Learned estimates of DFT results for real and hypothetical materials (not simulated directly)

Formula & Space group & System & Functional & Result \\
\hline
B1 Cs1 K2 S3 & #59 & - & ML-r2SCAN+rVV10 & hole effective mass 1.84 mₑ \\
Be4Te3S & R3m & carriers: both & ML-HSE06 with spin-orbit coupling where it matters, averaged at 300 K, over all directions & direction-averaged hole mass from HSE06 0.40 mₑ \\